Estimated by a model fitted to DFT

crystal  theory  remark  W_sep [J m-2]
titanium dioxide (112) [I41/amd] with a sodium magnesium fluoride (010) overlayer  ML-predicted r²SCAN+rVV10  -  1.1
NbIr(110) with a Cu2SnTe3(010) overlayer  ML-predicted r²SCAN+rVV10  -  2.4
Pm-3m NbRh3(100) on P42/mnm CoGa3(001)  ML-predicted r²SCAN+rVV10  -  4.7
I41/amd Sn(100) on Pnma TlAgTe(001)  ML-predicted r²SCAN+rVV10  this method failed a lab check: work of separation  0.7
lithium bromide (100) with a HoTl(110) overlayer  ML-predicted r²SCAN+rVV10  this method failed a lab check: work of separation  0.4
Fm-3m LaBi(100) on P3121 BeF2(01-11)  ML-predicted r²SCAN+rVV10  this method failed a lab check: work of separation  0.7
Sr2GeSe4(010) with a copper(I) chloride (110) overlayer  ML-predicted r²SCAN+rVV10  -  0.5
cubic cadmium selenide (100) with a boron phosphide (100) overlayer  ML-predicted r²SCAN+rVV10  -  2